Calculated results with some random noise added

## alpha-Al2O3 in R-3c, nearest-neighbor pair of a Cu interstitial and N in place of one O atom
approximate HSE06 results
reaction energy gain for N_O(+1) + Cu_i(+2) → N_O–Cu_i(+3): -0.09 eV

## 4H-SiC in P63mc, Al occupying one Si site in the first coordination shell of a single O atom replacing C
approximate HSE06 results
binding energy of the 0 complex: 1.32 eV

## monoclinic HfO2, Ca_Hf substitutional defect and the Ti_Hf substitutional defect side by side
approximate HSE06 results
complex binding energy for total charge -2: 0.5 eV

## wurtzite GaN in P63mc, complex of interstitial N and a single Ge atom replacing Ga at nearest-neighbour separation
approximate HSE06 results
binding energy (positive if they attract) (Ge_Ga(+1) + N_i(0) → Ge_Ga–N_i(+1)): 0.28 eV

## low quartz (SiO2), nitrogen replacing an oxygen atom next to interstitial fluorine
approximate HSE06 results
remark: N_O–F_i can rearrange into a lower defect; F_i can rearrange into a lower defect
binding energy for N_O(0) + F_i(0) → N_O–F_i(0): 2.29 eV

## monoclinic ZrO2, O vacancy next to the Sr_Zr substitutional defect
approximate HSE06 results
binding energy (Fermi level at mid-gap): 1.63 eV